None of the values below was calculated or measured; each is a machine-learned estimate of what the named method would yield. Some random noise has been added.

With exchange and correlation described by ML-r2SCAN+rVV10, the work of separation (relaxed separated slabs minus the joined interface, per unit area, with the impurity on its preferred side) for the interface between In(101) and tetragonal zirconia-type HfO2(101) containing titanium at 1.17 monolayer coverage (remark: this method failed a lab check: a work of adhesion's change between two substrates) is 2.7 J/m².
Here the relaxed separation energy per unit area for Ag(001) in contact with W2C(111) across an interface containing 8.2e14 phosphorus atoms per square centimetre (remark: not checked against measurements) is given by ML-r²SCAN as 1.2 J/m².
Next is Ag(001) on Ta-terminated Ta2AlC(0001) with boron at an areal density of 10.2 nm^-2 between them (remark: this method has passed no lab check, and failed one on pairs that react), where ML-r2SCAN+rVV10 puts the interfacial work of separation at 2.7 J/m².
The ML-r2SCAN+rVV10 prediction for the relaxed work of separation (cost per unit area of detaching the film, with the impurity on the more favourable face) of the Zr(0001)/Ti-terminated TiB2(0001) boundary decorated with 6.8 atoms of chromium per square nanometre (remark: this method has passed no lab check, and failed one on pairs that react) is 4.6 J/m².
Q: What is the ML-r²SCAN work of separation for the Re(0001)/Mo2C(111) junction incorporating 2/3 ML of boron (remark: not checked against measurements)? A: 3.93 J/m².
Within the ML-r2SCAN+rVV10 approximation, the work of separation for Pt3Sn(111) deposited over 9.5 atoms of oxygen per square nanometre on Y2Si2O7(110) (remark: this method failed a lab check: a work of adhesion's change between two substrates) takes the value 1.4 J/m².
Applied to the Mo(110)/V-terminated V3Si(001) boundary decorated with 3.4 atoms/nm² of oxygen (remark: this method has passed no lab check, and failed one on pairs that react), ML-r2SCAN+rVV10 gives the relaxed adhesion energy (work per area to split the interface, minimized over which surface keeps the impurity) as 3.1 J/m².
The ML-r²SCAN data give the relaxed separation work (lower of the values for leaving the impurity on the film or on the substrate) for the TiN(001)/C-terminated W2C(110) junction incorporating 7.5 atoms/nm² of fluorine (remark: not checked against measurements) as 0.9 J/m².
The ML-r²SCAN number for the separation energy per unit area (after relaxation, impurity kept on the side that minimizes the energy) of Ir(111) bonded to Nb2O5(110) with magnesium at a dose of 9.5e14 cm^-2 in between (remark: not checked against measurements) is about 2.3 J/m².
